These calculated values have been blurred a little, so none is exact

We ran approximate HSE06 on the C_O-Li_i complex in monoclinic HfO2 and found that its binding energy (positive if they attract) (between neutral defects) is 3.27 eV.

We ran approximate HSE06 on the F_N-P_N complex in wurtzite GaN and found that its binding energy for E_F pinned at the conduction band's bottom is 0.87 eV.